1. tetragonal iron iridium nitride Fe2IrN (P4/mmm, tetragonal): ML-r2SCAN+rVV10 absorption of a small sphere in water (700 to 1350 nm) 3.7 μm²/μm³
2. monoclinic intermetallic La2RhGa3 (Cm, monoclinic): ML-r2SCAN absorption of a small sphere in water (700 to 1350 nm) 5.1 μm²/μm³
3. MgIn3Ag2Bi3 (P2/c): ML-r2SCAN absorption of a small sphere in water (700 to 1350 nm) 2.9 μm²/μm³
4. hexagonal calcium nickel silicide CaNi3Si2 (P6/mmm, hexagonal): ML-r2SCAN absorption of a small sphere in water (700 to 1350 nm) 6.0 μm²/μm³